ML estimates for known or invented materials (not first-principles results):

ML-r2SCAN+rVV10 gives Fm-3m Rh(100) on P213 ZrOS(100) (remark: this method failed a lab check) a work of separation per unit area of 2.6 J/m^2.
ML-r2SCAN meta-GGA gives rhombohedral Fr$_{3}$Li$_{3}$Ce$_{4}$Ag$_{2}$Se$_{12}$ (R$\bar{3}$) an effective hole mass of 2.7 m₀.
ML-r2SCAN+rVV10 with HSE06 band edges predicts that a film of rhombohedral KSmS$_{2}$ (10$\bar{1}$1) on orthorhombic Zn$_{2}$SnO$_{4}$ (010) [spinel (110)] (remark: 4f levels left out) has a valence-band edge of KSmS$_{2}$ above that of Zn$_{2}$SnO$_{4}$ of 1.0 eV.
an ML model of a learned potential gives melt-quenched amorphous Ge–Si–Te–Se (6 at.% Ge, 38 at.% Si, 49 at.% Te and 7 at.% Se) a mass density of 4.1 g/cc.
ML-r2SCAN meta-GGA gives monoclinic Ca$_{6}$ZrO$_{8}$ (C2/m) a r2SCAN-BTE orientationally averaged lattice thermal conductivity at 300 K in the isotopically pure limit of 8 W m-1 K-1.
ML-r2SCAN meta-GGA gives amorphous Nb83Ta7La5Si5 oxide (remark: a learned potential made the glass) a low-frequency dielectric constant of 22.
ML-r2SCAN meta-GGA gives Ti2Pd9Ag (P4/mmm) an estimated band gap of 0.0 eV.
ML-r2SCAN meta-GGA gives triclinic Sr$_{3}$In$_{4}$Ga$_{9}$Sn$_{8}$ (P1) an electron-phonon resistivity at 300 K of 76 uOhm cm.